Predictions of a model fitted to DFT.

Within ML-r2SCAN, Ba8 Cu1 Ga2 (space group C2/m) is found to have an ε″ (interband, 1.5 eV) of 19.0.
Within ML-r2SCAN, Pd3 Pt8 Rh1 (space group P1) is found to have an ε″ (interband, 1.5 eV) of 34.8.